Surrogate-model predictions

4H-SiC, interstitial H atom complexed with substitutional Sc on the C site / ML-predicted HSE06 (remark: shallow levels aren't counted) / acceptor ionization energy (0/1−): 2.66 eV
baddeleyite-type HfO₂, interstitial Fe atom complexed with substitutional Al on the Hf site / surrogate HSE06 (remark: shallow levels aren't counted) / (3+/2+) thermodynamic transition level above the valence band edge: 0.9 eV
α-Al₂O₃, substitutional Hf on the Al site complexed with substitutional Fe on the Al site / ML-predicted HSE06 (remark: shallow levels aren't counted) / (1−/2−) thermodynamic transition level above the valence band edge: 7.43 eV